Zr8B4Se3 (C2/m) / ML-DFT-PBEsol / bulk elastic modulus 138 GPa
MgSm2O4 (P3m1) / ML-DFT (r2SCAN) / bulk elastic modulus 133 GPa